Surrogate-model predictions

We ran surrogate HSE06 on a single Zn atom replacing Ti paired with Si on the O sublattice at nearest-neighbour distance in anatase TiO2 (remark: shallow levels aren't counted) and found that its transition level below conduction band (-2/-3) is 0.19 eV.